Values estimated by a neural network for materials that may not exist (not first-principles results)

[ML-r²SCAN] rhombohedral V₄Ca₂RhTcO₁₂ [R3, rhombohedral]: formation energy from the elements = -2.46 eV atom⁻¹
[ML-r²SCAN] Hf8VSnTe9 [R-3]: formation energy from the elements = -0.73 eV atom⁻¹
[ML-r2SCAN+rVV10] Ca3As2 [R-3c]: formation energy from the elements = -1.31 eV atom⁻¹
[ML-r²SCAN] Ca3Zn9In2 [Immm]: formation energy from the elements = -0.28 eV atom⁻¹
[ML-r2SCAN+rVV10] rhombohedral MoN₂H₂ [R3m, rhombohedral]: formation energy from the elements = -0.54 eV atom⁻¹
[ML-r2SCAN+rVV10] tetragonal LaCu₇Ru₇O₂₉ [I4/mmm, tetragonal]: formation energy from the elements = -1.04 eV atom⁻¹
[ML-r2SCAN+rVV10] orthorhombic CsGe₃H₃ [Amm2, orthorhombic]: formation energy from the elements = -0.10 eV atom⁻¹
[ML-r²SCAN] rhombohedral Ca₁₁Cd₂Sn₃Se₁₆ [R3̄m, rhombohedral]: formation energy from the elements = -1.75 eV atom⁻¹
[ML-r²SCAN] Ba2Ca6CuPd2 [Pca21]: formation energy from the elements = -0.26 eV atom⁻¹
[ML-r²SCAN] PdAs3 [P-3m1]: formation energy from the elements = -0.15 eV atom⁻¹
[ML-r²SCAN] tetragonal TbNi₁₀Ge₂ [P4/nmm, tetragonal]: formation energy from the elements = -0.27 eV atom⁻¹
[ML-r²SCAN] rhombohedral MoNb₂N₂ [R3̄m, rhombohedral]: formation energy from the elements = -0.90 eV atom⁻¹